Estimates for ideal, clean interfaces

- Ru(0001) on CoSi$_2$(110) (fluorite type): ML-estimated r²SCAN+rVV10 (remark: this method has passed no lab check, and failed one on pairs that react) ideal work of separation 4.59 J/m²
- hexagonal Ti$_2$AlC(0001) grown on hexagonal YSi$_2$(11$\bar{2}$0): ML-estimated r²SCAN+rVV10 ideal work of separation 3.21 J/m²
- rhombohedral Al$_2$O$_3$(01$\bar{1}$2) grown on monoclinic TiS$_3$(10$\bar{1}$): ML-estimated r²SCAN+rVV10 ideal work of separation 0.53 J/m²
- cubic Mo$_3$Ge(100) grown on cubic Ni$_3$Ge(100): ML-estimated r²SCAN+rVV10 ideal work of separation 5.23 J/m²
- orthorhombic BaPdS$_2$(110) grown on orthorhombic AlO$_2$H(100): ML-estimated r²SCAN+rVV10 ideal work of separation 0.44 J/m²
- cubic Fe(110) grown on A15 W(111): ML-estimated r²SCAN+rVV10 ideal work of separation 5.2 J/m²
- tetragonal MnAl(001) grown on hexagonal NiSb(0001): ML-estimated r²SCAN+rVV10 ideal work of separation 3.62 J/m²
- tetragonal NbAs(001) grown on tetragonal Ta$_4$N$_5$(001): ML-estimated r²SCAN+rVV10 ideal work of separation 3.53 J/m²
- trigonal Ni$_2$In$_3$(01$\bar{1}$1) grown on L12 PaIr$_3$(100): ML-estimated r²SCAN+rVV10 ideal work of separation 3.22 J/m²
- monoclinic Ni$_3$Sn$_4$(20$\bar{1}$) grown on face-centered cubic Al(100): ML-estimated r²SCAN+rVV10 ideal work of separation 2.18 J/m²
- tetragonal SrGa$_4$(112) grown on tetragonal TiAl(110): ML-estimated r²SCAN+rVV10 ideal work of separation 2.16 J/m²
- monoclinic AlNbO$_4$(20$\bar{1}$) grown on tetragonal BaO$_2$(001): ML-estimated r²SCAN+rVV10 ideal work of separation 0.61 J/m²
- Fm-3m Au(111) on Pnma TiB(101): ML-estimated r²SCAN+rVV10 ideal work of separation 4.16 J/m²
- hexagonal C(0001) grown on cubic CuCl(111)A: ML-estimated r²SCAN+rVV10 (remark: this method failed a lab check: work of separation) ideal work of separation 0.23 J/m²
- C2/m Ni3Sn4(100) on Fm-3m La(100): ML-estimated r²SCAN+rVV10 ideal work of separation 2.89 J/m²
- P63/mmc PtSn(10-10) on Pm-3m VIr3(100): ML-estimated r²SCAN+rVV10 ideal work of separation 3.22 J/m²
- hexagonal VB$_2$(10$\bar{1}$2) grown on cubic LaP(100): ML-estimated r²SCAN+rVV10 (remark: this method failed a lab check: work of separation) ideal work of separation 2.51 J/m²
- orthorhombic perovskite SrNbO$_3$(010) grown on orthorhombic OsP$_2$(101): ML-estimated r²SCAN+rVV10 (remark: this method failed a lab check: work of separation) ideal work of separation 2.23 J/m²
- Pb(001) on ZrSiO4(101) (zircon structure): ML-estimated r²SCAN+rVV10 (remark: this method failed a lab check: a work of adhesion's change between two substrates) ideal work of separation 0.76 J/m²
- half-Heusler ZrCoBi(100) grown on tetragonal AgGaSe$_2$(101): ML-estimated r²SCAN+rVV10 ideal work of separation 1.45 J/m²
- body-centered cubic Ta(111) grown on NaCl-type ThP(100): ML-estimated r²SCAN+rVV10 ideal work of separation 2.75 J/m²
- B3 AlSb(100) grown on rhombohedral KLaS$_2$(10$\bar{1}$4): ML-estimated r²SCAN+rVV10 ideal work of separation 0.8 J/m²
- cementite-type Cr$_3$C(010) grown on rhombohedral CaCO$_3$(0001): ML-estimated r²SCAN+rVV10 (remark: this method failed a lab check: work of separation) ideal work of separation 1.54 J/m²
- rhombohedral CuInO$_2$(01$\bar{1}$2) grown on h-YInO$_3$(10$\bar{1}$0): ML-estimated r²SCAN+rVV10 ideal work of separation 1.16 J/m²